Rough figures, taken from calculations and perturbed at random

cubic diamond (C), Be on the C sublattice with the Be-on-C substitution as its nearest neighbour; approximate HSE06; +1/0 thermodynamic level (from VBM) 0.34 eV